Rough figures, taken from calculations and perturbed at random

{"compound": "polar orthorhombic HfO2", "system": "nearest-neighbour pair of the Zr-on-Hf substitution and F substituting for O", "method": "approximate HSE06", "+1/0 level relative to the VBM [eV]": 4.97}
{"compound": "alpha-quartz GeO2", "space_group": "P3121", "system": "complex of hafnium on the germanium site and silicon at a germanium site", "method": "approximate HSE06", "thermodynamic charge transition level (+1/0) from the valence band [eV]": 0.3}